# Output of a DFT surrogate (not calculations)

Task: estimate the ML-r2SCAN meta-GGA result for largely disordered Zn3Nb in contact with Al2O3 (remark: a learned potential made the glass; this method failed a lab check).
Answer: effective work function 4.0 eV

Q: What does ML-r2SCAN meta-GGA give for Ta3Co in contact with HfO2, with 7 interfacial O atoms per nm² (remark: a learned potential made the glass; this method failed a lab check)?
A: The effective work function is 4.0 eV.

Q: What does ML-r2SCAN meta-GGA give for IrSc in contact with SiO2 (remark: a learned potential made the glass; this method failed a lab check)?
A: The effective work function is 3.5 eV.

Task: estimate the ML-r2SCAN meta-GGA result for Cu3Hf in contact with SiO2 (remark: a learned potential made the glass; this method failed a lab check).
Answer: effective work function 4.0 eV